Estimated by a model fitted to DFT

{"compound": "Hf2Si (211) [I4/mcm] grown on HfSi2 (021) [Cmcm]", "method": "ML-predicted r²SCAN+rVV10", "W_sep [J m-2]": 3.2}
{"compound": "Pt (100) [Fm-3m] grown on SmSF (001) [P4/nmm]", "method": "ML-predicted r²SCAN+rVV10", "remark": "this method failed a lab check: work of separation", "W_sep [J m-2]": 2.1}